- CaIn₂ in Cmcm: ML-r2SCAN meta-GGA width of the hyperbolic region 0.000 eV
- Ca₂Pt₄In₃Ge in P4̄m2: ML-r2SCAN meta-GGA width of the hyperbolic region 0.000 eV